Values estimated by a neural network for known or invented materials (not calculations):

According to ML-r2SCAN, tetragonal In₂ZnGe (space group P4/mmm, no. 123) has a predicted energy gap of 0.00 eV. According to ML-r2SCAN, hexagonal RuSn₁₆Ti₇O₄₈ (space group P-6m2, no. 187) has a predicted energy gap of 0.76 eV. At the ML-r²SCAN+rVV10 level, orthorhombic Rh₄Ca₄K₃CsCl₂₄ (space group P222₁, no. 17) shows a m_h* of 16.4 m0. According to ML-r²SCAN+rVV10, amorphous Ge–As–Sb–Se (19 at.% Ge, 10 at.% As, 19 at.% Sb and 52 at.% Se) (remark: a learned potential made the glass) has a density of 4.84 g cm⁻³. According to ML-r2SCAN, orthorhombic Ni₂Al₂Ba₃ (space group Immm, no. 71) has a ħω_p of 2.61 eV. At the ML model of the study of adsorption in HSE06+D4 (starting from r²SCAN+rVV10's structures) level, orthorhombic Ac₂Te₃(010) surface (space group Fddd, no. 70) shows an E_ads(O) from HSE06+D4 of 0.40 eV. At the ML-r2SCAN level, Ba3TiO5 (space group P4/ncc) (at 300 K) shows an isotopically pure lattice thermal conductivity of 1.24 W/(m K). At the ML-r2SCAN level, tetragonal Sn₂Rh₃PdMn₂(110) surface (space group P-4m2, no. 115) shows a surface energy σ of 1.43 J m⁻². At the ML-RPBE level, the (11-1) surface of Ti2O2N (space group C2/c) shows a RPBE-calculated adsorption energy E_ads for OH of -0.83 eV. According to ML-HSE06 + spin-orbit coupling, GaSb/Cd0.125Mg0.875Se on InAs(110) (remark: this method failed a lab check) has a band offset CBM(second layer) − CBM(first layer) of -0.03 eV. According to ML-r2SCAN, trigonal V₁₂GeSbIrRu (space group P31m, no. 157) has a predicted energy gap of 0.00 eV. At the ML-HSE06 level, monoclinic SnTlBrF₂ (space group P2₁/m, no. 11) shows a predicted energy gap of 3.54 eV.